About these data: all values are estimated by a machine-learned model of the named method and are neither calculated nor measured. Some random noise has been added.

For a system consisting of substitutional Na on the Ge site paired with one Pd atom in an interstitial position at nearest-neighbour distance in Ge (Fd-3m), the surrogate HSE06 pair binding energy (energy of the isolated neutral defects minus that of the neutral pair) is 2.6 eV.
Result for Ga(010) on Ta-ended TaN(10-11) (tungsten carbide structure) with 6.7e14 atoms/cm² of O trapped beneath the film (remark: this method has passed no lab check, and failed one on pairs that react), surrogate r2SCAN+rVV10 level, film-substrate work of separation (including relaxation, with the impurity remaining on the surface where it is more stable): 1.1 J/m2.
[surrogate r2SCAN] The segregation energy per atom (most stable interface position minus a position inside the semiconductor) for one Si atom in place of a host Ge atom at the Ge(111) face beneath a layer of Tl (hcp) (remark: an idealized interface) is 0.2 eV.
With exchange and correlation described by surrogate r2SCAN, the energy of segregation (dopant at the optimal interface site minus dopant in the semiconductor) for interstitial O at the Si(111) face beneath a layer of Nb3In (remark: an idealized interface) is 0.0 eV.
Surrogate r2SCAN | Mo(110) deposited over P impurities at 9.8e14 cm⁻² on TaN-ended ε-Fe2N-type Ta2N(11-21) (remark: not checked against measurements) | film-substrate work of separation (including relaxation, with the impurity remaining on the surface where it is more stable) | 2.68 J/m2
For a system consisting of an interface holding 0.19 ML of H between TiAl(101) and HfO2(210) (polar orthorhombic hafnia structure) (remark: this method failed a lab check: a work of adhesion's change between two substrates), the surrogate r2SCAN+rVV10 work of separation is about 1.69 J/m².
We report the surrogate HSE06 trap binding energy (last interstitial only, all species neutral, positive if trapped) for a monovacancy with one B substituted in its first shell in Si (Fd-3m) with one Pd atom in an interstitial position attached as 4.1 eV.
